Estimated by a model fitted to DFT

* Pbcn V2C(010) on C2/m MgV2O6(001): ML-predicted r2SCAN+rVV10 (remark: this method failed a lab check: work of separation) work of separation W_sep 2.51 J m⁻²
* C2/c Pd5B2(100)/I4/m Ti5Te4(100) interface: ML-predicted r2SCAN+rVV10 work of separation W_sep 1.58 J m⁻²
* Pmmn Cu3Sn(021)/Im-3m Nb(110) interface: ML-predicted r2SCAN+rVV10 work of separation W_sep 3.36 J m⁻²
* Pm-3m TiRe(100)/Pm-3m ZrRu(100) interface: ML-predicted r2SCAN+rVV10 work of separation W_sep 5.7 J m⁻²
* P63/mmc RhTe(10-10)/P63/mmc Ta2AlC(0001) interface: ML-predicted r2SCAN+rVV10 work of separation W_sep 3.75 J m⁻²
* Pm-3m ZrRu(100)/P63/mmc Tc(10-10) interface: ML-predicted r2SCAN+rVV10 work of separation W_sep 4.6 J m⁻²
* C2/m Pt3Si(110)/F-43m AlP(110) interface: ML-predicted r2SCAN+rVV10 (remark: this method failed a lab check: work of separation) work of separation W_sep 2.18 J m⁻²
* Pa-3 SrN2O6(100)/Pm-3m PbTiO3(100) interface: ML-predicted r2SCAN+rVV10 work of separation W_sep 0.59 J m⁻²
* P63/mmc Na3As(10-10)/P-6m2 GaSe(0001) interface: ML-predicted r2SCAN+rVV10 work of separation W_sep 0.25 J m⁻²
* P63/mmc K3Bi(0001)/Fm-3m CsF(110) interface: ML-predicted r2SCAN+rVV10 work of separation W_sep 0.45 J m⁻²
* P-31m Ta2N(0001)/P4/nmm BiOF(001) interface: ML-predicted r2SCAN+rVV10 (remark: this method failed a lab check: work of separation) work of separation W_sep 1.93 J m⁻²
* Fm-3m PbF2(110)/I-42d CuInSe2(110) interface: ML-predicted r2SCAN+rVV10 work of separation W_sep 0.62 J m⁻²
* Fm-3m Cu(100)/P63/mmc Sr(0001) interface: ML-predicted r2SCAN+rVV10 work of separation W_sep 1.93 J m⁻²
* Fm-3m Ag(100) on I-42d CdSnAs2(100): ML-predicted r2SCAN+rVV10 (remark: this method failed a lab check: work of separation) work of separation W_sep 1.07 J m⁻²
* P4/nmm LaSF(001)/Pm-3m UO3(100) interface: ML-predicted r2SCAN+rVV10 work of separation W_sep 0.76 J m⁻²
* I4/mmm Gd2BiO2(101) on P63/mmc Ti2AlC(0001): ML-predicted r2SCAN+rVV10 work of separation W_sep 2.95 J m⁻²
* Fm-3m Cu(111)/I4/mmm Ba2ZnN2(101) interface: ML-predicted r2SCAN+rVV10 (remark: this method failed a lab check: work of separation) work of separation W_sep 0.77 J m⁻²
* Tl(0001)/MoC(10−11) stack: ML-predicted r2SCAN+rVV10 (remark: this method has passed no lab check, and failed one on pairs that react) work of separation W_sep 1.7 J m⁻²
* Ibam SiSe2(010)/P42/ncm AuI(001) interface: ML-predicted r2SCAN+rVV10 work of separation W_sep 0.21 J m⁻²
* Pnma CoB(210) on Amm2 BaTiO3(010): ML-predicted r2SCAN+rVV10 (remark: this method failed a lab check: work of separation) work of separation W_sep 1.1 J m⁻²
* P63/mmc Zr(10-10)/Fm-3m Al(111) interface: ML-predicted r2SCAN+rVV10 work of separation W_sep 3.07 J m⁻²
* TiN(001)/Ni2B(112) stack: ML-predicted r2SCAN+rVV10 (remark: this method has passed no lab check, and failed one on pairs that react) work of separation W_sep 2.44 J m⁻²
* I4/mmm NbGa3(112)/Fm-3m Au(111) interface: ML-predicted r2SCAN+rVV10 work of separation W_sep 2.4 J m⁻²
* P42/n Hf3Ge(100) on Pm-3m TbHg(100): ML-predicted r2SCAN+rVV10 work of separation W_sep 3.32 J m⁻²
* Cr(110) on MgB-ended MgB2(10−14) (aluminium diboride structure): ML-predicted r2SCAN+rVV10 (remark: this method has passed no lab check, and failed one on pairs that react) work of separation W_sep 3.18 J m⁻²
* Pm-3m PdCu3(100)/Fm-3m Co2MnSn(111) interface: ML-predicted r2SCAN+rVV10 work of separation W_sep 3.64 J m⁻²
* Co(0001)/Al-terminated AlB2(0001) stack: ML-predicted r2SCAN+rVV10 (remark: this method has passed no lab check, and failed one on pairs that react) work of separation W_sep 4.36 J m⁻²
* P6/mmm MgB2(10-11)/Fm-3m TiC(100) interface: ML-predicted r2SCAN+rVV10 work of separation W_sep 2.76 J m⁻²
* I4/mmm Bi2O2Se(112) on F-43m BP(111)B: ML-predicted r2SCAN+rVV10 work of separation W_sep 1.5 J m⁻²
* C2/m CuAl(001) on P4/nmm AgLaOS(102): ML-predicted r2SCAN+rVV10 (remark: this method failed a lab check: work of separation) work of separation W_sep 1.79 J m⁻²
* I4/mcm Hf2Ge(211)/Fm-3m Ag(100) interface: ML-predicted r2SCAN+rVV10 work of separation W_sep 2.46 J m⁻²
* Fd-3m Bi2Ir2O7(100)/I-42m Cu2ZnGeS4(001) interface: ML-predicted r2SCAN+rVV10 (remark: this method failed a lab check: work of separation) work of separation W_sep 1.47 J m⁻²